Within ML-RPBE, the Ti₅Te₈ (201) surface in No. 12 is found to have an energy of nitrogen adsorption with the revised Perdew–Burke–Ernzerhof (RPBE) functional of 0.3 eV. the GaScGe₃O₉ (2̄12) surface in No. 2 was studied in ML-r²SCAN, where its ionisation energy equals 7.7 eV. Within ML-r2SCAN+rVV10, the Ag₆Cu₂Al₂Yb (013) surface in No. 71 is found to have a work function φ of 4.2 eV. Within ML-RPBE, the MoFeAlO₆ (100) surface in No. 1 is found to have an energy of hydrogen adsorption with the revised Perdew–Burke–Ernzerhof (RPBE) functional of -1.0 eV. Within ML-r2SCAN+rVV10, TaSbSe₄ in No. 12 is found to have an elastic shear modulus of 21 GPa. C_As in Sn₃KAs₃ in No. 62 (in the growth that favours it most) was studied in ML-r2SCAN+rVV10 with HSE06 band edges (remark: further charges may be stable), where its formation energy for EF in the middle of the band gap equals 2.6 eV. the HgZnCO₄ (101̄7) surface in No. 166 was studied in ML-r²SCAN, where its ionisation energy equals 6.5 eV. Na3Ta3MnGeI16 in R3m was studied in ML-r2SCAN+rVV10, where its conduction-band effective mass equals 2.3 m_e.